Machine-learning estimates for known or invented materials (not first-principles results).

At the ML-r²SCAN level, Cu3Zn2TeSe4 [C2] shows a formation energy of -0.40 eV per atom. At the ML-r²SCAN level, Sc2Sn3Zn3 [P31m, #157] shows a formation energy of -0.33 eV per atom.